1. V₄Bi₃ [Cmcm, No. 63], interchange of one Bi atom and one V atom, charge: 0: ML-r2SCAN formation energy of a pair of neighbouring anti-site defects 2.78 eV
2. Hf₄AuGaN₂ [P6̄m2, No. 187], (Ga_Hf + Hf_Ga) defect complex, charge: 0: ML-r2SCAN formation energy of a pair of neighbouring anti-site defects 3.35 eV
3. Tl₂BiInS₄ [R3̄m, No. 166], (Bi_S + S_Bi) defect complex, charge: 0: ML-r2SCAN+rVV10 formation energy of a pair of neighbouring anti-site defects 2.48 eV
4. Fe₂SiO₄F₂ [Pnma, No. 62], (Fe_Si + Si_Fe) defect complex, charge: 0: ML-r2SCAN formation energy of a pair of neighbouring anti-site defects 1.98 eV
5. IrAl2 [P-31m], Al and Ir on each other's sites, charge: 0: ML-r2SCAN formation energy of a pair of neighbouring anti-site defects 2.51 eV
6. Mn₂Ce [Fd3̄m], one cerium and one manganese atom with their lattice sites swapped, charge: 0: ML-r2SCAN formation energy of a pair of neighbouring anti-site defects 0.96 eV
7. Ru6Ga5 [C2/m], Ru and Ga on each other's sites, charge: 0: ML-r2SCAN formation energy of a pair of neighbouring anti-site defects 0.38 eV
8. Y₂Pd₃P [Fmmm, No. 69], (P_Pd + Pd_P) defect complex, charge: 0: ML-r2SCAN formation energy of a pair of neighbouring anti-site defects 1.47 eV
9. ThAgIn [P6₃/mmc, No. 194], (Ag_In + In_Ag) defect complex, charge: 0: ML-r2SCAN formation energy of a pair of neighbouring anti-site defects 0.17 eV
10. As₂Se₃ [Pna2₁, No. 33], (As_Se + Se_As) defect complex, charge: 0: ML-r2SCAN+rVV10 formation energy of a pair of neighbouring anti-site defects 1.44 eV
11. MgVO₂ [P4/mmm, No. 123], interchange of one V atom and one Mg atom, charge: 0: ML-r2SCAN+U formation energy of a pair of neighbouring anti-site defects 0.78 eV
12. Na₄Zn₂Co₅O₁₁ [P1, No. 1], (Co_Zn + Zn_Co) defect complex, charge: 0: ML-r2SCAN formation energy of a pair of neighbouring anti-site defects 0.23 eV
13. Cu₇Be [Fdd2, No. 43], (Be_Cu + Cu_Be) defect complex, charge: 0: ML-r2SCAN formation energy of a pair of neighbouring anti-site defects -0.05 eV
14. Sr₅Ag₂ [Ibam, No. 72], (Ag_Sr + Sr_Ag) defect complex, charge: 0: ML-r2SCAN formation energy of a pair of neighbouring anti-site defects 1.59 eV
15. La4Y2O9 [P21/c], Y and La on each other's sites, charge: 0: ML-r2SCAN formation energy of a pair of neighbouring anti-site defects -0.01 eV
16. Pd₂AgGa₂ [P4/mbm, No. 127], (Pd_Ag + Ag_Pd) defect complex, charge: 0: ML-r2SCAN formation energy of a pair of neighbouring anti-site defects 0.55 eV
17. Ba₃Si₁₂Ni₆O₂₉ [Cmcm, No. 63], (Si_Ni + Ni_Si) defect complex, charge: 0: ML-r2SCAN formation energy of a pair of neighbouring anti-site defects 3.95 eV
18. HoNi₄As₃P [P1̄, No. 2], (Ho_As + As_Ho) defect complex, charge: 0: ML-r2SCAN formation energy of a pair of neighbouring anti-site defects 2.79 eV
19. CaLa₂O₄ [Fd3̄m, No. 227], (Ca_La + La_Ca) defect complex, charge: 0: ML-r2SCAN formation energy of a pair of neighbouring anti-site defects 0.39 eV
20. ordered Mg₀.₅Cd₀.₅Te [R3m, No. 160], (Cd_Mg + Mg_Cd) defect complex, charge: 0: ML-r2SCAN+rVV10 formation energy of a pair of neighbouring anti-site defects -0.03 eV
21. Ba₂Cd₃Hg₃S₈ [P1̄, No. 2], (Hg_Ba + Ba_Hg) defect complex, charge: 0: ML-r2SCAN formation energy of a pair of neighbouring anti-site defects 1.38 eV
22. YPtGe₂ [Cmcm, No. 63], (Pt_Y + Y_Pt) defect complex, charge: 0: ML-r2SCAN formation energy of a pair of neighbouring anti-site defects 3.51 eV
23. ordered In₀.₇₅Al₀.₂₅P [P4̄3m, No. 215], (Al_In + In_Al) defect complex, charge: 0: ML-r2SCAN+rVV10 formation energy of a pair of neighbouring anti-site defects -0.08 eV
24. Sc₂FeGe₂ [C2/m, No. 12], (Fe_Ge + Ge_Fe) defect complex, charge: 0: ML-r2SCAN formation energy of a pair of neighbouring anti-site defects 1.91 eV
25. Hg₂CuFeO₃S [P4/nmm, No. 129], (Cu_Fe + Fe_Cu) defect complex, charge: 0: ML-r2SCAN formation energy of a pair of neighbouring anti-site defects 1.16 eV
26. Li₂CeP₂ [P3̄m1, No. 164], (P_Ce + Ce_P) defect complex, charge: 0: ML-r2SCAN+rVV10 formation energy of a pair of neighbouring anti-site defects 5.44 eV
27. Pd₂MgAl [Fm3̄m, No. 225], (Al_Pd + Pd_Al) defect complex, charge: 0: ML-r2SCAN formation energy of a pair of neighbouring anti-site defects 1.61 eV
28. CuCd₂GaS₄ [I4̄, No. 82], (S_Cu + Cu_S) defect complex, charge: 0: ML-r2SCAN+rVV10 formation energy of a pair of neighbouring anti-site defects 3.63 eV
29. CaIrF6 [R-3], Ir and Ca on each other's sites, charge: 0: ML-r2SCAN formation energy of a pair of neighbouring anti-site defects 2.33 eV
30. GdCr4Al8 [I4/mmm], Cr and Gd on each other's sites, charge: 0: ML-r2SCAN formation energy of a pair of neighbouring anti-site defects 2.05 eV
31. LaMg₂Pt₉ [P4/mmm, No. 123], (Mg_La + La_Mg) defect complex, charge: 0: ML-r2SCAN formation energy of a pair of neighbouring anti-site defects -0.31 eV
32. BiPdP [P6₃/mmc, No. 194], (Bi_Pd + Pd_Bi) defect complex, charge: 0: ML-r2SCAN formation energy of a pair of neighbouring anti-site defects 1.84 eV